Estimated by a model fitted to DFT

Calculations on cubic ScSb(100)/rhombohedral Ba3Nb2O8(01-12) with surrogate r2SCAN+rVV10 (remark: this method failed a lab check: work of separation) yield an interfacial work of separation of 0.89 J/m².